Machine-learning estimates, not calculations

Within estimated r²SCAN, F_i diffusion in fcc Pt is found to have a migration barrier of 1.07 eV. B_i diffusion in bixbyite Y2O3 (3+ charge state) was studied in ML-r²SCAN, where its migration barrier equals 2.04 eV. Within estimated r²SCAN, B_i diffusion in rock-salt MgO (1+ charge state) is found to have a migration barrier of 2.11 eV. Within surrogate r²SCAN, O-vacancy-assisted migration of O-site Te in zircon-type HfSiO4 (2+ charge state) is found to have a migration barrier of 3.5 eV. Se migration by the vacancy mechanism in Ge (Fd-3m) (diamond-cubic, on Ge's site, paired with a vacancy of Ge, charge +2) was studied in ML-predicted r²SCAN, where its migration barrier equals 1.51 eV. Within ML-estimated r²SCAN, In_i diffusion in cuprite Cu2O (1+ charge state) is found to have a migration barrier of 0.42 eV. Co_i diffusion in zinc-blende AlAs (neutral charge state) was studied in ML-predicted r²SCAN, where its migration barrier equals 0.42 eV. Within ML-HSE, Y migration by the interstitial mechanism in ZrO2 (P42/nmc) (tetragonal, charge +1) is found to have a migration barrier of 1.73 eV. Within ML-predicted HSE, Be_i diffusion in zinc-blende ZnTe (neutral charge state) is found to have a migration barrier of 0.67 eV. Within ML-r²SCAN, Au_i diffusion in zinc-blende CdTe (1+ charge state) is found to have a migration barrier of 0.48 eV. O-vacancy-assisted migration of O-site As in zircon-type ZrSiO4 (1- charge state) was studied in ML-HSE, where its migration barrier equals 4.09 eV. Cu-vacancy-assisted migration of Cu-site Sc in fcc Cu was studied in ML-estimated r²SCAN, where its migration barrier equals 0.83 eV. Within ML-r²SCAN, Al-vacancy-assisted migration of Al-site Re in θ-Al2O3 (1+ charge state) is found to have a migration barrier of 3.12 eV. Ir-vacancy-assisted migration of Ir-site Au in fcc Ir was studied in ML-r²SCAN, where its migration barrier equals 2.46 eV. Ni_i diffusion in monoclinic HfO2 (3+ charge state) was studied in ML-predicted r²SCAN, where its migration barrier equals 3.42 eV. Within estimated r²SCAN, Ga-vacancy-assisted migration of Ga-site Fe in wurtzite GaN (2- charge state) is found to have a migration barrier of 2.15 eV. Cu_i diffusion in 4H-SiC (2+ charge state) was studied in surrogate r²SCAN, where its migration barrier equals 1.72 eV. Fe_i diffusion in rhombohedral LaAlO3 (3+ charge state) was studied in ML-r²SCAN, where its migration barrier equals 2.04 eV. Br_i diffusion in orthorhombic YF3 (3+ charge state) was studied in ML-r²SCAN, where its migration barrier equals 1.52 eV. H_i diffusion in ordered zinc-blende InGaAs2 (1- charge state) was studied in ML-estimated r²SCAN, where its migration barrier equals 0.72 eV. Sb migration by the interstitial mechanism in MoS2 (P63/mmc) (bulk 2H, charge +1) was studied in surrogate HSE, where its migration barrier equals 0.87 eV. Ta migration by the interstitial mechanism in InGaZnO4 (P2/m) (ordered crystalline, charge +1) was studied in ML-r²SCAN, where its migration barrier equals 1.04 eV. Zn-vacancy-assisted migration of Zn-site Ba in wurtzite ZnO (2- charge state) was studied in ML-estimated r²SCAN, where its migration barrier equals 1.65 eV. Ca-vacancy-assisted migration of Ca-site Ta in fluorite-type CaF2 (1+ charge state) was studied in estimated r²SCAN, where its migration barrier equals 3.14 eV. Within ML-r²SCAN, C-vacancy-assisted migration of C-site Co in diamond-cubic C (1+ charge state) is found to have a migration barrier of 7.76 eV. Within estimated r²SCAN, N migration by the interstitial mechanism in SnO (P4/nmm) (tetragonal, charge +1) is found to have a migration barrier of 1.25 eV. Vanadium migration by the interstitial mechanism in YOF (R-3m) (rhombohedral, charge +3) was studied in ML-estimated r²SCAN, where its migration barrier equals 1.92 eV. C_i diffusion in wurtzite AlN (4+ charge state) was studied in ML-estimated HSE, where its migration barrier equals 2.1 eV. Ga-vacancy-assisted migration of Ga-site W in β-Ga2O3 (neutral charge state) was studied in estimated HSE, where its migration barrier equals 3.1 eV. Within ML-estimated r²SCAN, Pd_i diffusion in rutile SnO2 (neutral charge state) is found to have a migration barrier of 0.37 eV. Ta migration by the interstitial mechanism in Si2N2O (Cmc21) (orthorhombic, charge 0) was studied in estimated HSE, where its migration barrier equals 0.91 eV. Interstitial vanadium diffusion in zinc-blende GaP (1+ charge state) was studied in ML-predicted r²SCAN, where its migration barrier equals 1.07 eV.